Crystal	Space group	Theory	Longitudinal sound speed [km/s]
Zn8CuH14C4	P-1	ML-r2SCAN+rVV10	3.49
MgCd2Se3	Cmc21	ML-r2SCAN+rVV10	3.86
Ga4CuSn	C2/m	ML-r2SCAN	3.52
Sr12In10Si10Au7	P6/mmm	ML-r2SCAN	3.95
Sc2Fe2SbP	I4mm	ML-r2SCAN	5.54
SrPd4Ga	Cmmm	ML-r2SCAN	4.41
Rb4Mg3F10	Cmce	ML-r2SCAN	4.50
Mg2Ag	I4/mmm	ML-r2SCAN	4.59
Pd2Cu5Al	Pbam	ML-r2SCAN	5.18
La2Mg2AsH7C6O4	Pna21	ML-r2SCAN+rVV10	4.89
V3Cu2Al2	Fmm2	ML-r2SCAN	6.22
ScZrSb4Si2	P4/mmm	ML-r2SCAN	4.76